ML-r2SCAN predicts that the (041) surface of KFe2Ni in Cmcm has an E_surf of 0.48 J/m². ML-r2SCAN+rVV10 predicts that CaAlGeH (0001) in P3m1 has an E_surf of 0.94 J/m².